Surrogate-model predictions

m-ZrO₂, Zr-site W paired with O-site S (W_Zr–S_O)
functional: surrogate hybrid DFT (HSE06)
remark: shallow levels aren't counted
E(4+/2+) - E_VBM: 1.5 eV

C-type Y₂O₃, interstitial Ni paired with Y-site Ti (Niᵢ–Ti_Y)
functional: surrogate hybrid DFT (HSE06)
remark: shallow levels aren't counted
E(-/2-) - E_VBM: 5.62 eV

wurtzite AlN in P63mc, I on N's site next to a vacancy of Al
functional: ML-hybrid DFT (HSE06)
remark: shallow levels aren't counted
E(0/-) - E_VBM: 2.84 eV

sinoite (Si₂N₂O), Si-site Ca paired with Si-site Al (Ca_Si–Al_Si)
functional: ML-hybrid DFT (HSE06)
remark: shallow levels aren't counted
E(0/-) - E_VBM: 1.42 eV

rhombohedral perovskite LaAlO₃, La-site In paired with O-site F (In_La–F_O)
functional: ML-predicted hybrid DFT (HSE06)
remark: shallow levels aren't counted
E(+/-) - E_VBM: 5.25 eV

diamond cubic Si in Fd-3m, interstitial Li next to interstitial Li
functional: ML-estimated hybrid DFT (HSE06)
remark: shallow levels aren't counted
E(2+/0) - E_VBM: 0.96 eV

3C-SiC in F-43m, Bi on C's site next to a vacancy of Si
functional: estimated hybrid DFT (HSE06)
remark: shallow levels aren't counted
E(2+/+) - E_VBM: 0.28 eV

β-Ga₂O₃, Ga-site W paired with O-site S (W_Ga–S_O)
functional: estimated hybrid DFT (HSE06)
remark: shallow levels aren't counted
E(5+/3+) - E_VBM: 0.83 eV

rutile GeO₂, interstitial Cr paired with Ge-site Al (Crᵢ–Al_Ge)
functional: ML-hybrid DFT (HSE06)
remark: shallow levels aren't counted
E(+/0) - E_VBM: 3.06 eV

Hf1 O2 in #29, O-site N paired with O-site N (N_O–N_O)
functional: surrogate hybrid DFT (HSE06)
remark: shallow levels aren't counted
E(+/2-) - E_VBM: 2.72 eV

diamond (C), interstitial Co paired with interstitial Be (Coᵢ–Beᵢ)
functional: ML-hybrid DFT (HSE06)
remark: shallow levels aren't counted
E(2+/+) - E_VBM: 1.57 eV

2H-MoS2 in P63/mmc, Be on Mo's site next to N on S's site
functional: ML-estimated hybrid DFT (HSE06)
remark: shallow levels aren't counted
E(-/2-) - E_VBM: 0.86 eV

zircon-type HfSiO₄, Hf-site Y paired with O-site Se (Y_Hf–Se_O)
functional: ML-estimated hybrid DFT (HSE06)
remark: shallow levels aren't counted
E(2+/+) - E_VBM: 0.91 eV

corundum (Al₂O₃), Al-site Ti paired with Al-site As (Ti_Al–As_Al)
functional: estimated hybrid DFT (HSE06)
remark: shallow levels aren't counted
E(0/2-) - E_VBM: 5.88 eV

hexagonal La2O3 in P-3m1, Zr on La's site next to interstitial Co
functional: ML-predicted hybrid DFT (HSE06)
remark: shallow levels aren't counted
E(2+/+) - E_VBM: 4 eV

alpha-quartz SiO₂ in #154, interstitial Li paired with Si-site Sc (Liᵢ–Sc_Si)
functional: ML-predicted hybrid DFT (HSE06)
remark: shallow levels aren't counted
E(+/0) - E_VBM: 0.57 eV

cubic Sc₂O₃ in #206, interstitial C paired with Sc-site Nb (Cᵢ–Nb_Sc)
functional: surrogate hybrid DFT (HSE06)
remark: shallow levels aren't counted
E(0/-) - E_VBM: 4.3 eV

wurtzite GaN in #186, Ga-site Ti paired with N-site P (Ti_Ga–P_N)
functional: surrogate hybrid DFT (HSE06)
remark: shallow levels aren't counted
E(+/0) - E_VBM: 2.75 eV

cubic BN, interstitial Mn paired with B-site Mg (Mnᵢ–Mg_B)
functional: estimated hybrid DFT (HSE06)
remark: shallow levels aren't counted
E(2+/+) - E_VBM: 1.2 eV

beta-Si₃N₄, Si-site Sn paired with N-site S (Sn_Si–S_N)
functional: estimated hybrid DFT (HSE06)
remark: shallow levels aren't counted
E(+/-) - E_VBM: 3.15 eV

wurtzite ZnO in P63mc, Sn on Zn's site next to Ti on Zn's site
functional: ML-predicted hybrid DFT (HSE06)
remark: shallow levels aren't counted
E(2+/+) - E_VBM: 2.42 eV

B1 MgO, Mg-site K paired with O-site Cl (K_Mg–Cl_O)
functional: surrogate hybrid DFT (HSE06)
remark: shallow levels aren't counted
E(+/0) - E_VBM: 0.44 eV

c-In₂O₃, interstitial N paired with O-site As (Nᵢ–As_O)
functional: ML-estimated hybrid DFT (HSE06)
remark: shallow levels aren't counted
E(6+/4+) - E_VBM: 0.1 eV

zincblende GaAs in #216, Ga-site Na paired with As-site C (Na_Ga–C_As)
functional: ML-hybrid DFT (HSE06)
remark: shallow levels aren't counted
E(2-/3-) - E_VBM: 0.83 eV

cuprite Cu₂O, interstitial C paired with O-site F (Cᵢ–F_O)
functional: ML-hybrid DFT (HSE06)
remark: shallow levels aren't counted
E(0/-) - E_VBM: 1.23 eV

Ca1 F2 in #225, interstitial Na paired with Ca-site C (Naᵢ–C_Ca)
functional: ML-predicted hybrid DFT (HSE06)
remark: shallow levels aren't counted
E(3-/4-) - E_VBM: 9.05 eV

Hf1 O4 Zr1 in #7, interstitial H paired with O-site P (Hᵢ–P_O), an ordered alloy
functional: ML-predicted hybrid DFT (HSE06)
remark: shallow levels aren't counted
E(4+/2+) - E_VBM: 2.18 eV

zinc-blende InP in F-43m, Be on In's site next to interstitial Cl
functional: surrogate hybrid DFT (HSE06)
remark: shallow levels aren't counted
E(0/-) - E_VBM: 1.3 eV

InGaZnO4 in P2/m, Ca on Ga's site next to Sn on Ga's site, an ordered alloy
functional: surrogate hybrid DFT (HSE06)
remark: shallow levels aren't counted
E(+/0) - E_VBM: 0.24 eV

2H-WS2 in P63/mmc, Si on W's site next to Ti on W's site
functional: ML-estimated hybrid DFT (HSE06)
remark: shallow levels aren't counted
E(0/-) - E_VBM: 0.06 eV

zincblende ZnSe in #216, interstitial N paired with Zn-site Al (Nᵢ–Al_Zn)
functional: ML-hybrid DFT (HSE06)
remark: shallow levels aren't counted
E(+/0) - E_VBM: 0.43 eV

rutile TiO2 in P42/mnm, Mg on Ti's site next to interstitial Cr
functional: ML-predicted hybrid DFT (HSE06)
remark: shallow levels aren't counted
E(+/0) - E_VBM: 1.83 eV